Rough figures, taken from calculations and perturbed at random

When the +1 state of B interstitial in Si (diamond-cubic) is calculated with approximate r2SCAN, the kinetic barrier to long-range diffusion (in all three dimensions) is 1.08 eV. We ran approximate HSE06 on an O interstitial beside an O atom at an interstitial site in monoclinic HfO2 (remark: O_i–O_i(0) is lower with its parts further apart) and found that its binding energy (positive if they attract) (O_i(0) + O_i(0) → O_i–O_i(0)) is -0.04 eV. We ran approximate HSE06 on a single As atom replacing Si and O at an interstitial site on neighbouring sites in 4H-SiC in P63mc and found that its fixed-charge binding energy (q = +1) is 0.35 eV. We ran approximate HSE06 on Sn on the In site beside O replacing a P atom in zinc-blende InP and found that its +2/0 transition level relative to the CBM (downward) is 0.84 eV. When Hf on Ga's site next to Hf on Ga's site in monoclinic Ga2O3 is calculated with approximate HSE06, the binding energy (positive if they attract) (between neutral defects) is -0.1 eV. We ran approximate HSE06 on F at a site normally held by O with Hf on the Y sublattice as its nearest neighbour in bixbyite Y2O3 and found that its pair binding energy at total charge 0 is 0.67 eV. We ran approximate HSE06 on a vacant Al site and B substituting for Al side by side in wurtzite AlN in P63mc (remark: B_Al–v_Al can rearrange into a lower defect; v_Al can rearrange into a lower defect) and found that its binding energy associated with B_Al(0) + v_Al(-2) → B_Al–v_Al(-2) is 0.7 eV. When a nearest-neighbor pair of La on the Al site and Hf at an Al site in α-Al2O3 in R-3c is calculated with approximate HSE06, the thermodynamic charge transition level (+2/+1) from the valence band is 0.63 eV. When Be on B's site next to O on N's site in BN in F-43m is calculated with approximate HSE06, the binding energy for E_F pinned at the valence band's top is 1.42 eV. When diffusing Co interstitials, q = +2 in crystalline InGaZnO4, with Ga and Zn ordered in rows (unpaired electrons: 3) is calculated with approximate HSE06, the hopping barrier for long-range diffusion (along [0 1 0]) is 0.47 eV. We ran approximate r2SCAN on Be migration by the vacancy mechanism in ZnSe in F-43m (zinc-blende, on Zn's site, paired with a vacancy of Zn, charge -2) and found that its energy barrier for diffusion (excluding formation) (in all three dimensions) is 1.67 eV. We ran approximate HSE06 on the 1NN complex of Mn on the Ga sublattice with a single Ca atom replacing Ga in wurtzite GaN in P63mc and found that its thermodynamic charge transition level (0/-1) from the valence band is 1.72 eV. When Al on the Si site in hafnon (HfSiO4) is calculated with approximate HSE06, the +1/0 charge-state transition energy above the VBM is 0.42 eV. We ran approximate HSE06 on a complex of Al on the Sc site and F at an O site in bixbyite Sc2O3 and found that its binding energy in the neutral charge state is 0.35 eV. When H_i carrying total charge +1 in InGaAs2 in P-4m2 (ordered zinc-blende) is calculated with approximate r2SCAN, the hopping barrier for long-range diffusion (along [0 1 0]) is 1.55 eV. We ran approximate HSE06 on an yttrium atom occupying a zirconium site next to an Y_Zr substitution in monoclinic ZrO2 and found that its energy lowering upon pairing, Y_Zr(-1) + Y_Zr(-1) → Y_Zr–Y_Zr(-2) is 0.01 eV. When a complex of substitutional Zn on the In site and the Zr-on-In substitution at nearest-neighbour separation in bixbyite In2O3 is calculated with approximate HSE06, the energy released by the reaction Zn_In(-1) + Zr_In(+1) → Zn_In–Zr_In(0) is 0.77 eV. When interstitial C atoms carrying total charge +4 in orthorhombic YF3 is calculated with approximate r2SCAN, the diffusion barrier (along [0 1 0]) is 1.84 eV. When F on O's site next to Hf on Si's site in alpha-quartz SiO2 in P3221 is calculated with approximate HSE06, the binding energy of the pair in charge state +1 is 1.42 eV. When the Ga_Hf-Mg_Hf complex in HfZrO4 in Pc (an ordered alloy) is calculated with approximate HSE06 (remark: the host may rearrange around Ga_Hf–Mg_Hf(-1); the host may rearrange around Mg_Hf(0)), the binding energy (positive if they attract) (Ga_Hf(-1) + Mg_Hf(0) → Ga_Hf–Mg_Hf(-1)) is 0.69 eV. When S at a C site beside substitutional N on the C sublattice in diamond is calculated with approximate HSE06 (remark: N_C–S_C(-1) has rearranged away from the named sites; N_C–S_C(-2) has rearranged away from the named sites; at or just beyond a band edge in HSE06), the position of the -1/-2 level above the VBM is 5.49 eV. We ran approximate HSE06 on B occupying one Ge site immediately neighbouring the H_i defect in Ge-I and found that its binding energy in the neutral charge state is 1.8 eV. We ran approximate HSE06 on Ge on the La sublattice paired with H at an interstitial site at nearest-neighbour distance in hexagonal La2O3 in P-3m1 (remark: the host may rearrange around Ge_La–H_i(0)) and found that its neutral complex dissociation energy is 2.81 eV. We ran approximate HSE06 on gallium in place of one arsenic atom paired with tellurium at an arsenic site in zinc-blende GaAs in F-43m and found that its energy released by the reaction Ga_As(0) + Te_As(+1) → Ga_As–Te_As(+1) is 0.23 eV. We ran approximate r²SCAN on vanadium migration by the interstitial mechanism in SrTiO3 in I4/mcm (tetragonal, charge +5) and found that its migration barrier in all three dimensions is 2.49 eV. When oxygen migration by the interstitial mechanism in GaSb in F-43m (zinc-blende, charge 0) is calculated with approximate HSE06, the rate-limiting migration barrier (in all three dimensions) is 2.1 eV. We ran approximate HSE06 on a nearest-neighbor pair of a Na atom occupying a Mg site and substitutional Li on the Mg sublattice in MgO in Fm-3m and found that its thermodynamic 0/-1 level above the valence band is 0.64 eV. We ran approximate HSE06 on a nearest-neighbor pair of Zn at a Cu site and substitutional Cl on the O sublattice in Cu2O in Pn-3m (remark: Cl_O–Zn_Cu(+2) is lower with its parts further apart) and found that its thermodynamic charge transition level (+2/+1) from the valence band is 0.25 eV. When the Se_S-W_Mo pair in bulk 2H-MoS2 is calculated with approximate HSE06, the neutral binding energy is 0.35 eV. We ran approximate HSE06 on Ta on the Ge site paired with a Ge vacancy in the -3 charge state in GeO2 in P42/mnm (rutile) and found that its migration barrier (along [0 0 1]) is 3.73 eV. We ran approximate r2SCAN on substitutional Ni on the Cd sublattice diffusing with a Cd vacancy, q = -2 in CdTe (zinc-blende, unpaired electrons: 2) and found that its long-range migration barrier (in all three dimensions) is 1.25 eV. We ran approximate HSE06 on the nearest-neighbour configuration of a vacancy left by a missing Si atom and the O_N substitutional defect in Si2N2O in Cmc21 (remark: O_N–v_Si can rearrange into a lower defect; the host may rearrange around v_Si(-2); v_Si can rearrange into a lower defect) and found that its complex binding energy, O_N(+1) + v_Si(-2) → O_N–v_Si(-1) is 3.44 eV.